Properties predicted by machine learning for materials that may not exist (not calculations)

InCuNi6N2 (space group P4/mmm, No. 123) | ML-r2SCAN, quasi-harmonic to first order | mean linear thermal expansion coefficient at 300 K from r2SCAN: 11.1 10⁻⁶/K
HfCoAc2O6 (space group P2_1/c, No. 14) | ML-HSE06 | high-frequency dielectric constant: 4.35